## Ti2GeSe6 (Ibam), neutral Se vacancy, Se-rich
ML-HSE06 results
formation energy: 1.2 eV

## LiBr (100)/TeO₃ (0001) heterojunction, coincidence cell 3
ML-r2SCAN+rVV10 with HSE06 band edges results
valence band offset (LiBr relative to TeO₃): 1.8 eV